Fm-3m Au(111) deposited on P-3m1 La2O3(0001), fit 3 by ML-r2SCAN+rVV10 with HSE06 band edges (remark: this method failed a lab check) -> Schottky barrier height for electrons 3.1 eV
tetragonal Al8Ga3In4Sb15 (space group P-4m2, tetragonal), Va_Sb center, under the most favorable growth conditions for the defect by ML-r2SCAN with HSE06 band edges (remark: further charges may be stable) -> ΔH_f (E_F = E_VBM + E_g/2) 2.3 eV
tetragonal CaSrZn (space group P4/nmm, tetragonal) by ML-DFT-r2SCAN -> B_0 22 GPa
cubic Ge4O24Sr8TiZr3 (space group Pm-3m, cubic) by ML-r2SCAN+U -> modulus of rigidity 118 GPa
HfC/Ge(001) by ML-r2SCAN with HSE06 band edges (remark: this method failed a lab check) -> Schottky barrier height for electrons 0.5 eV
Zr6Mn3Zn15Ga16Pt7 (space group P-1) by ML-DFT-r2SCAN -> estimated electronic band gap 0.0 eV
ZrFe2 (space group P63/mmc), (10-10) surface by ML-DFT-r2SCAN -> E_vac − E_F 3.7 eV
amorphous La0.67Nb0.33O1.83 by ML-r2SCAN+rVV10 (remark: a learned potential made the glass) -> density 5.8 g cm⁻³
largely disordered Ba3Ir on amorphous HfO2 with 4.5 O/nm² between them by ML-DFT-r2SCAN (remark: a learned potential made the glass; this method failed a lab check) -> metal gate effective work function 3.3 eV
Ba2GeSb4S10 (space group P42/mbc), Al on Ge's site by ML-DFT-HSE06 (remark: further charges may be stable) -> acceptor ionization energy (0/−) 0.1 eV
HfW/a-HfO2 interface by ML-DFT-r2SCAN (remark: a learned potential made the glass; this method failed a lab check) -> metal gate effective work function 3.5 eV
TcPdO4 (space group Cmmm) by ML-DFT-r2SCAN -> estimated electronic band gap 0.0 eV
orthorhombic HKMnTe (110) (space group Cmcm, orthorhombic) by ML-DFT-r2SCAN -> valence band maximum below the vacuum level 4.1 eV
triclinic Cu10GePtTi4 (space group P1, triclinic) by ML-DFT-r2SCAN -> estimated electronic band gap 0.0 eV
monoclinic Br9Cs3KPu2 (space group C2/m, monoclinic) by ML-r2SCAN+rVV10 -> estimated electronic band gap 0.0 eV
orthorhombic KNiPaO4·H2O (010) (space group Pmn21, orthorhombic), from the bulk band edges by ML-r2SCAN+U -> valence band maximum below the vacuum level 3.7 eV
Ti2Ga3/BP(110) by ML-r2SCAN with HSE06 band edges (remark: this method failed a lab check) -> Schottky barrier height for electrons 1.2 eV
monoclinic AlB8 (space group Pm, monoclinic) by ML-DFT-r2SCAN (remark: without LO-TO splitting) -> maximum zone-center phonon frequency (no LO-TO splitting) 1089 cm⁻¹
amorphous Ti63Bi23W14 oxide by ML-DFT-r2SCAN (remark: a learned potential made the glass) -> static relative permittivity ε_r 29
ErAs on GaN(10-10) by ML-DFT-r2SCAN -> γ_int 1.4 J/m^2
Ag2HgGeS4 (space group Pc), Al on Ge's site, in the growth that favours it most by ML-r2SCAN with HSE06 band edges (remark: further charges may be stable) -> ΔH_f (E_F = E_VBM + E_g/2) 0.4 eV
crystalline AlTa/a-HfO2 interface by ML-DFT-r2SCAN (remark: a learned potential made the glass; this method failed a lab check) -> metal gate effective work function 3.7 eV
ZrGe/InAlP2(001) by ML-DFT-r2SCAN -> γ_int 0.2 J/m^2
Mo2AlGe3 (space group P4mm), (001) surface by ML-DFT-r2SCAN -> ΔE_ads(NH3) at the r²SCAN level -0.9 eV